At the ML-r²SCAN level, a crystalline Pd3Ti electrode on a-ZrO2 (remark: a learned potential made the glass) shows a work of separation with slabs frozen at the interface geometry of 3.01 J/m2.
At the ML-r²SCAN level, Zn2CaBa2O7 (P3, No. 143) (remark: without LO-TO splitting) shows a highest optical phonon frequency at Γ of 824 1/cm.
At the ML-r2SCAN+rVV10 level, amorphous Bi49P51 (2.467 g/cm3) (remark: a learned potential made the glass) shows a formation energy per atom of 0.15 eV/atom.
At the ML-r2SCAN with HSE06 band edges level, N on S's site in Ag3PS4 (Pmn21) (in the growth that favours it most) (remark: further charges may be stable) shows a defect formation energy at mid-gap of 1.93 eV.
According to ML-r2SCAN+rVV10, BiAu2Ba2As (P-6m2, No. 187) has a bulk modulus B of 53 GPa.
According to ML-r2SCAN+rVV10, 2L-ZrTeO (remark: this method failed a lab check) has an energy per unit area required to separate the layers of 0.309 J/m2.
At the ML-r2SCAN with HSE06 band edges level, an AuCu3/InAlP2(110) Schottky junction (remark: this method failed a lab check) shows a φ_Bn of 1.18 eV.
At the ML-HSE level, CoZnBa2O4 (Pmc2_1, No. 26) shows an estimated band gap of 3.14 eV.
According to ML-HSE, S_N in ordered Zr1.5Ti1.5N4 (P1, No. 1) (remark: further charges may be stable) has a (0/+) level relative to the valence band maximum of 1.52 eV.
According to ML-r²SCAN, amorphous Al55Nb21Co20Si4 (remark: a learned potential made the glass) has a formation energy per atom of -0.19 eV/atom.
At the ML-r2SCAN with HSE06's shift level, amorphous (HfO2)0.537(SiO2)0.411(Lu2O3)0.053 (remark: a learned potential made the glass; this method failed a lab check) shows an estimated optical band gap (Tauc) of 5.87 eV.
At the ML-GW (G₀W₀@r2SCAN) level, CrInF6 (R-3, No. 148) shows an estimated band gap of 6.26 eV.
At the ML-r2SCAN+U level, CoTa2ZrO10 (F222, No. 22) shows a shear modulus μ of 65 GPa.
At the ML model of a learned potential level, amorphous As12Se88 shows a density of 4.11 g/cc.
At the ML-HSE level, GaLa3H3I4Cl9 (R3m, No. 160) shows an estimated band gap of 3.36 eV.
At the ML-r2SCAN with HSE06's shift level, amorphous In33Al31Ag24W12 oxide (remark: a learned potential made the glass; this method failed a lab check) shows an estimated optical band gap (Tauc) of 3.27 eV.